Estimated by a model fitted to DFT

Task: estimate the estimated r2SCAN+rVV10 result for Y (0001) on a Ga2O3 (100) (β-gallia type) substrate (remark: this method failed a lab check: a work of adhesion's change between two substrates).
Answer: work of separation 2.1 J/m²

Task: estimate the estimated r2SCAN+rVV10 result for P6_3/mmc TiSe (10-10) on top of Pm-3m LuPd (100).
Answer: work of separation 2.2 J/m²

Task: estimate the estimated r2SCAN+rVV10 result for P6_3/mcm Zr5Ge3 (10-10) on top of Fm-3m Ir (100).
Answer: work of separation 5.6 J/m²

Task: estimate the estimated r2SCAN+rVV10 result for Fm-3m CaO(100) on Immm Rb2PtS2(013).
Answer: work of separation 0.6 J/m²

Q: What does estimated r2SCAN+rVV10 give for P-1 Fe3Al2Si3 (001) on top of P-3m1 La2O3 (0001)?
A: The work of separation is 1.5 J/m².

Task: estimate the estimated r2SCAN+rVV10 result for Pm-3m TlBr(110) on Pnnm InS(010).
Answer: work of separation 0.5 J/m²

Task: estimate the estimated r2SCAN+rVV10 result for R-3m PtTe (0001) on top of P4/nmm CaHI (001) (remark: this method failed a lab check: work of separation).
Answer: work of separation 0.2 J/m²

Q: What does estimated r2SCAN+rVV10 give for R-3c LaCuO3 (10-14) on top of Fd-3m Ge (110) (remark: this method failed a lab check: work of separation)?
A: The work of separation is 3 J/m².

Q: What does estimated r2SCAN+rVV10 give for Pm-3m HoTl (110) on top of Pm-3n Nb3Au (100)?
A: The work of separation is 3 J/m².

Q: What does estimated r2SCAN+rVV10 give for Cmcm YGe3(001) on I4/mmm Pt2Si(101)?
A: The work of separation is 2.7 J/m².

Q: What does estimated r2SCAN+rVV10 give for Immm Sr2PdO3 (001) on top of F-43m AlP (111)A?
A: The work of separation is 1.6 J/m².

Task: estimate the estimated r2SCAN+rVV10 result for I4/mmm In (101) on top of P2_1/c LaVO4 (010) (remark: this method failed a lab check: work of separation).
Answer: work of separation 0.4 J/m²

Task: estimate the estimated r2SCAN+rVV10 result for Fm-3m LiBr (100) on top of C2/m PaOBr3 (10-1).
Answer: work of separation 0.2 J/m²

Task: estimate the estimated r2SCAN+rVV10 result for Pnma SrNbO3 (010) on top of Fddd Ag2SO4 (011) (remark: this method failed a lab check: work of separation).
Answer: work of separation 1.7 J/m²

Task: estimate the estimated r2SCAN+rVV10 result for Pm-3m HfRu(100) on P63/mcm Hf5Si3(10-10).
Answer: work of separation 5.2 J/m²

Q: What does estimated r2SCAN+rVV10 give for C2/m NbAs2 (10-1) on top of F-43m CdTe (110) (remark: this method failed a lab check: work of separation)?
A: The work of separation is 0.5 J/m².